Task: estimate the ML-r²SCAN+rVV10 with HSE06 band edges result for Fm-3m SrS(100) on Pnnm CaBr2(100).
Answer: hole barrier from the film into the substrate 2.38 eV

Task: estimate the ML-r²SCAN+rVV10 with HSE06 band edges result for a SrSe(100)/TaON(100) stack.
Answer: hole barrier from the film into the substrate 1.77 eV

Task: estimate the ML-r²SCAN+rVV10 with HSE06 band edges result for a KCl(100)/BaTe₂(101) stack.
Answer: hole barrier from the film into the substrate -3.72 eV

Q: What does ML-r²SCAN+rVV10 with HSE06 band edges give for a MgTe₂(100)/Ge₂Sb₂Te₅(0001) stack?
A: The hole barrier from the film into the substrate is -0.73 eV.